| Formula | Space group | Functional | Result |
|---|---|---|---|
| Cu3OSe4 (110) | P-43m | ML-BEEF-vdW, on RPBE's structures | BEEF-vdW hydrogen adsorption energy E_ads -0.48 eV |
| BaSnO2 (011) | P21/c | ML-RPBE | Ead of O using RPBE 1.31 eV |
| La2GeS (010) | C2/c | an ML model of the study of adsorption in HSE06 (starting from r2SCAN+rVV10's structures) | E_ads(H) from HSE06 -0.30 eV |
| MnAl3Ge (100) | P21 | ML-RPBE | Ead of O using RPBE -1.37 eV |